Estimated by a model fitted to DFT

Formula	Functional	Remark	Work of separation [J/m²]
Pm-3m LaSn3(100) on F-43m AlP(100)	surrogate r2SCAN+rVV10	this method failed a lab check: work of separation	1.5
bcc Nb(110) on top of orthorhombic HfTe5(010)	surrogate r2SCAN+rVV10	-	1.7
tetragonal WSi2(001) on top of orthorhombic AlO2H(100)	surrogate r2SCAN+rVV10	this method failed a lab check: work of separation	0.4
tetragonal Ni2B(101) on top of orthorhombic Ni3B(001)	surrogate r2SCAN+rVV10	-	5.1
ZrSi2-type HfGe2(021) on top of cubic HfRu(111)	surrogate r2SCAN+rVV10	-	3.8
orthorhombic ZnSiN2(010) on top of cubic ZnS(110)	surrogate r2SCAN+rVV10	-	1
cubic Pd13Te3(100) on top of cubic LaSe(100)	surrogate r2SCAN+rVV10	-	2.4
P63/mmc Ti3AlC2(0001) on Cmc21 Ge2ON2(010)	surrogate r2SCAN+rVV10	this method failed a lab check: work of separation	4.9
orthorhombic IrGe(001) on top of orthorhombic Co2Si(100)	surrogate r2SCAN+rVV10	-	3.7
orthorhombic V3B4(112) on top of orthorhombic PtSi(101)	surrogate r2SCAN+rVV10	-	3.2
Pnma TiSi(001) on Im-3m W(110)	surrogate r2SCAN+rVV10	-	4
Sc2Si2O7(110)–Bi(0001) interface	surrogate r2SCAN+rVV10	this method failed a lab check: a work of adhesion's change between two substrates	0.3
orthorhombic perovskite NaMgF3(001) on top of cubic Li3Sb(110)	surrogate r2SCAN+rVV10	-	0.7
hexagonal Mo2GaC(10-10) on top of tetragonal CoSn2(110)	surrogate r2SCAN+rVV10	-	1.8
NaTl-type LiGa(100) on top of tetragonal BaO2(001)	surrogate r2SCAN+rVV10	this method failed a lab check: work of separation	1.5
tetragonal Hf5Te4(110) on top of antifluorite Rh2P(110)	surrogate r2SCAN+rVV10	-	2
C15 MgCu2(111) on top of hexagonal Ta3AlC2(0001)	surrogate r2SCAN+rVV10	-	4.1
cubic TaN(100) on top of cubic HfPdSn(100)	surrogate r2SCAN+rVV10	this method failed a lab check: work of separation	2.1
tetragonal WSi2(001) on top of NiAs-type RhTe(10-10)	surrogate r2SCAN+rVV10	-	1.8
hexagonal Zr(0001) on top of hexagonal La10Si8O3(10-10)	surrogate r2SCAN+rVV10	-	2.6
P-62m NaO(10-10) on P63mc CuI(11-20)	surrogate r2SCAN+rVV10	-	0.7
hexagonal TaSi2(0001) on top of orthorhombic Ag2BaSnS4(010)	surrogate r2SCAN+rVV10	this method failed a lab check: work of separation	1.4
cubic Nb3Sn(110) on top of cubic CdS(110)	surrogate r2SCAN+rVV10	this method failed a lab check: work of separation	2.3
CsCl-type HoHg(111) on top of hexagonal Pt2B(10-10)	surrogate r2SCAN+rVV10	-	3.4
tetragonal Nb5Se4(110) on top of cubic ZrIr3(100)	surrogate r2SCAN+rVV10	-	2.8
orthorhombic Y4C5(010) on top of trigonal MgCl2(0001)	surrogate r2SCAN+rVV10	this method failed a lab check: work of separation	0.4
orthorhombic AlTaO4(010) on top of orthorhombic PtO2(010)	surrogate r2SCAN+rVV10	-	1.2
I4/mcm CoSn2(101) on P-3m1 Hf2N2S(0001)	surrogate r2SCAN+rVV10	this method failed a lab check: work of separation	0.8
β-Ba2TiO4(001) on top of PbFCl-type NdSF(001)	surrogate r2SCAN+rVV10	-	0.7
L12 ScRh3(110) on top of cubic KMgF3(100)	surrogate r2SCAN+rVV10	this method failed a lab check: work of separation	0.9
antiperovskite K3AuO(110) on top of tetragonal ZrO2(100)	surrogate r2SCAN+rVV10	-	1.3
trigonal CaMg2Sb2(0001) on top of trigonal SrMg2Sb2(0001)	surrogate r2SCAN+rVV10	-	1.3